Machine-learning estimates, not calculations

With surrogate r²SCAN+rVV10, we obtain for Fm-3m Na2S(111) on P42/mnm SnO2(110) a work of separation per unit area of 0.6 J/m^2.
With surrogate r²SCAN+rVV10, we obtain for the trirutile-type MgTa2O6 (100)/cubic CaTe (100) interface a work of separation per unit area of 0.9 J/m^2.
With surrogate r²SCAN+rVV10, we obtain for the tetragonal Zr2Si (101)/tetragonal AuI (001) interface (remark: this method failed a lab check: work of separation) a work of separation per unit area of 1.4 J/m^2.
With surrogate r²SCAN+rVV10, we obtain for the monoclinic Co2Al9 (101)/hexagonal Nb2AlC (0001) interface a work of separation per unit area of 4.4 J/m^2.
Calculations on the orthorhombic ZrSi (001)/hexagonal Pt2B (0001) interface with surrogate r²SCAN+rVV10 yield a work of separation per unit area of 3.7 J/m^2.
Calculations on P-3m1 SrMg2Bi2(0001) on I-42d AgInS2(110) with surrogate r²SCAN+rVV10 yield a work of separation per unit area of 0.9 J/m^2.
Calculations on the rhombohedral AgScO2 (01-12)/cubic SnF3 (100) interface with surrogate r²SCAN+rVV10 yield a work of separation per unit area of 0.9 J/m^2.
With surrogate r²SCAN+rVV10, we obtain for the MAX-phase Zr2InN (0001)/tetragonal Zr2Ni (101) interface a work of separation per unit area of 3.2 J/m^2.
With surrogate r²SCAN+rVV10, we obtain for the hexagonal Ru (0001)/hexagonal Nb5N6 (0001) interface a work of separation per unit area of 2.6 J/m^2.
Calculations on the hexagonal C (0001)/α-GaF3 (0001) interface with surrogate r²SCAN+rVV10 (remark: this method failed a lab check: work of separation) yield a work of separation per unit area of 0.3 J/m^2.
With surrogate r²SCAN+rVV10, we obtain for the cubic CrN (100)/hexagonal CaP (10-10) interface a work of separation per unit area of 1.5 J/m^2.
With surrogate r²SCAN+rVV10, we obtain for the fcc Cu (111)/tetragonal Ca2ZnN2 (001) interface (remark: this method failed a lab check: work of separation) a work of separation per unit area of 1.2 J/m^2.
With surrogate r²SCAN+rVV10, we obtain for the rhombohedral AlF3 (01-12)/β-CdUO4 (010) interface a work of separation per unit area of 0.4 J/m^2.
Calculations on P63/mmc Ti2InN(0001) on I4/mcm CuAl2(110) with surrogate r²SCAN+rVV10 yield a work of separation per unit area of 3.6 J/m^2.
Calculations on Im-3m Nb(110) on Fddd BaAu2P4(001) with surrogate r²SCAN+rVV10 (remark: this method failed a lab check: work of separation) yield a work of separation per unit area of 3.7 J/m^2.
Calculations on the rhombohedral MoB2 (10-14)/inverse perovskite Ti3InN (111) interface with surrogate r²SCAN+rVV10 yield a work of separation per unit area of 4.3 J/m^2.